Machine-learning estimates, not calculations

{"compound": "F-43m BN(110) on Fm-3m Rb2S(110)", "method": "ML-predicted r2SCAN+rVV10", "work of separation [J/m²]": 0.44}
{"compound": "α-Po(100)/orthorhombic Ca3VN3(001)", "method": "ML-predicted r2SCAN+rVV10", "remark": "this method failed a lab check: work of separation", "work of separation [J/m²]": 1.29}
{"compound": "I41md TaAs(001) on F-43m GaSb(110)", "method": "ML-predicted r2SCAN+rVV10", "remark": "this method failed a lab check: work of separation", "work of separation [J/m²]": 2.6}
{"compound": "xenotime TbPO4(100)/hexagonal MoTe2(0001)", "method": "ML-predicted r2SCAN+rVV10", "work of separation [J/m²]": 0.35}
{"compound": "Be(0001)/CoSi(110) (FeSi structure)", "method": "ML-predicted r2SCAN+rVV10", "remark": "this method has passed no lab check, and failed one on pairs that react", "work of separation [J/m²]": 2.52}
{"compound": "cubic Rb2Se(111)/cubic GaP(110)", "method": "ML-predicted r2SCAN+rVV10", "work of separation [J/m²]": 0.26}
{"compound": "Pnnm PtGe2(101) on Fd-3m Si(110)", "method": "ML-predicted r2SCAN+rVV10", "remark": "this method failed a lab check: work of separation", "work of separation [J/m²]": 2.35}
{"compound": "tetragonal FeNi(001)/HfO2(010) (Pbca)", "method": "ML-predicted r2SCAN+rVV10", "remark": "this method failed a lab check: work of separation", "work of separation [J/m²]": 2.3}
{"compound": "tetragonal WSi2(001)/orthorhombic CaCl2(100)", "method": "ML-predicted r2SCAN+rVV10", "remark": "this method failed a lab check: work of separation", "work of separation [J/m²]": 0.45}
{"compound": "Fm-3m Pt(111) on Pm-3m HfIr3(100)", "method": "ML-predicted r2SCAN+rVV10", "work of separation [J/m²]": 5.62}
{"compound": "bcc W(111)/cubic Ge(111)", "method": "ML-predicted r2SCAN+rVV10", "remark": "this method failed a lab check: work of separation", "work of separation [J/m²]": 3.52}
{"compound": "cubic LaCd(111)/tetragonal Hf3Ge2(110)", "method": "ML-predicted r2SCAN+rVV10", "work of separation [J/m²]": 2.76}
{"compound": "orthorhombic IrGe(001)/fcc Pt(110)", "method": "ML-predicted r2SCAN+rVV10", "work of separation [J/m²]": 3.54}
{"compound": "fcc Co(111)/hexagonal CdS(0001)B", "method": "ML-predicted r2SCAN+rVV10", "remark": "this method failed a lab check: work of separation", "work of separation [J/m²]": 2.17}
{"compound": "hexagonal ScTe(10-10)/orthorhombic La4O4Se3(100)", "method": "ML-predicted r2SCAN+rVV10", "remark": "this method failed a lab check: work of separation", "work of separation [J/m²]": 0.92}
{"compound": "Imma BaAg2(112) on Fd-3m YIr2(110)", "method": "ML-predicted r2SCAN+rVV10", "work of separation [J/m²]": 2.51}
{"compound": "cubic YPt3(100)/orthorhombic Cr3C2(100)", "method": "ML-predicted r2SCAN+rVV10", "work of separation [J/m²]": 4.83}
{"compound": "hexagonal LaGa2(10-12)/cuprite Cu2O(110)", "method": "ML-predicted r2SCAN+rVV10", "remark": "this method failed a lab check: work of separation", "work of separation [J/m²]": 2.77}
{"compound": "P-62m Pt2Ge(10-10) on Fd-3m YPt2(100)", "method": "ML-predicted r2SCAN+rVV10", "work of separation [J/m²]": 3.62}
{"compound": "tetragonal TaO2(110)/hexagonal Nd(0001)", "method": "ML-predicted r2SCAN+rVV10", "work of separation [J/m²]": 2.41}
{"compound": "orthorhombic Cu2GeTe3(101)/trigonal HfSe2(0001)", "method": "ML-predicted r2SCAN+rVV10", "remark": "this method failed a lab check: work of separation", "work of separation [J/m²]": 0.34}
{"compound": "cubic SrTl(111)/monoclinic NbTe2(20-1)", "method": "ML-predicted r2SCAN+rVV10", "work of separation [J/m²]": 1.2}
{"compound": "Pm-3m Ba3SnO(110) on R-3 MgTiO3(01-12)", "method": "ML-predicted r2SCAN+rVV10", "remark": "this method failed a lab check: work of separation", "work of separation [J/m²]": 0.86}
{"compound": "Fm-3m Cs2TeCl6(111) on R-3 SbI3(0001)", "method": "ML-predicted r2SCAN+rVV10", "work of separation [J/m²]": 0.19}
{"compound": "orthorhombic RbO(011)/trigonal SrMg2Bi2(0001)", "method": "ML-predicted r2SCAN+rVV10", "work of separation [J/m²]": 0.46}
{"compound": "C2 Ni5Ge3(110) on I41/a BaAu2O4(100)", "method": "ML-predicted r2SCAN+rVV10", "remark": "this method failed a lab check: work of separation", "work of separation [J/m²]": 2.77}
{"compound": "orthorhombic SrZrO3(001)/rock-salt LiF(100)", "method": "ML-predicted r2SCAN+rVV10", "work of separation [J/m²]": 0.54}
{"compound": "R-3m NiBr2(0001) on R3m KNO3(11-20)", "method": "ML-predicted r2SCAN+rVV10", "work of separation [J/m²]": 0.22}
{"compound": "orthorhombic Ti6Ge5(010)/cubic Nb3Pt(100)", "method": "ML-predicted r2SCAN+rVV10", "work of separation [J/m²]": 3.84}
{"compound": "rhombohedral HgIn(10-14)/rock-salt HoAs(100)", "method": "ML-predicted r2SCAN+rVV10", "work of separation [J/m²]": 1.09}
{"compound": "Cmcm NbB(111) on Cmc21 Si2N2O(010)", "method": "ML-predicted r2SCAN+rVV10", "remark": "this method failed a lab check: work of separation", "work of separation [J/m²]": 2.71}
{"compound": "fcc Ag(110)/scheelite-type CaZnF4(101)", "method": "ML-predicted r2SCAN+rVV10", "remark": "this method failed a lab check: work of separation", "work of separation [J/m²]": 0.68}